Surrogate-model predictions

We ran surrogate HSE06 on a single Be atom replacing Si next to one Na atom in an interstitial position in 3C-SiC and found that its binding energy (positive if they attract) (Be_Si(-2) + Na_i(+1) → Be_Si–Na_i(-1)) is 1.72 eV. We ran ML-HSE06 on one Te atom in place of a host S atom as a nearest neighbour of O at a site normally held by S in 2H-MoS2 and found that its binding energy (positive if they attract) (between neutral defects) is 0.15 eV. When a nearest-neighbor pair of oxygen in place of one hafnium atom and silver at a hafnium site in monoclinic HfO2 is calculated with ML-predicted HSE06, the binding energy of the complex formed via Ag_Hf(-1) + O_Hf(0) → Ag_Hf–O_Hf(-1) is 1.19 eV. When interstitial Be as a nearest neighbour of N on the Si sublattice in diamond cubic Si (Fd-3m) is calculated with estimated HSE06, the charge-neutral pair binding energy is 1.74 eV. When an interstitial Ni atom with one Be atom in place of a host Al atom as its nearest neighbour in alpha-Al2O3 is calculated with ML-estimated HSE06, the binding energy (positive if they attract) (Be_Al(-1) + Ni_i(+1) → Be_Al–Ni_i(0)) is 1.1 eV. When the first-neighbour pair formed by Hf substituting for Ca and a single O atom replacing F in CaF2 (Fm-3m) is calculated with ML-predicted HSE06, the binding energy of the +3 complex is -0.76 eV. We ran estimated HSE06 on N on the O site paired with P substituting for O in Hf0.5Zr0.5O2 in hafnia's polar orthorhombic form, with Hf and Zr in alternate (001) planes and found that its binding energy (positive if they attract) (between neutral defects) is 2.19 eV. We ran ML-HSE06 on a C atom occupying an O site paired with N in place of one O atom in β-Ga2O3 (C2/m) and found that its binding energy of the complex formed via C_O(+2) + N_O(-1) → C_O–N_O(+1) is 2.65 eV. When a complex of substitutional In on the Al sublattice and a N interstitial in wurtzite AlN is calculated with ML-estimated HSE06, the binding energy (positive if they attract) (In_Al(0) + N_i(+3) → In_Al–N_i(+3)) is -0.05 eV. We ran surrogate HSE06 on W on Ga's site next to interstitial Be in wurtzite GaN and found that its binding energy (positive if they attract) (W_Ga(0) + Be_i(+2) + e⁻ → W_Ga–Be_i(+1)) is 1.13 eV. When Hf on Si's site next to Se on O's site in alpha-quartz SiO2 is calculated with surrogate HSE06, the binding energy at E_F = the valence band's top is 2.37 eV. When substitutional Ti on the In site in the first coordination shell of Si substituting for O in crystalline InGaZnO4, with Ga and Zn ordered in rows is calculated with ML-estimated HSE06, the complex binding energy for total charge 0 is 0.76 eV. We ran ML-HSE06 on the nearest-neighbour pair of the Ti_B substitutional defect and Y substituting for B in cubic BN and found that its neutral complex dissociation energy is 0.48 eV.